{"formula": "Pt₂Ir₂Ni₃", "sg": "C2/m", "case": "Ir and Pt on each other's sites, charge: 0", "xc": "ML-r2SCAN", "formation energy of a close antisite pair [eV]": -0.13}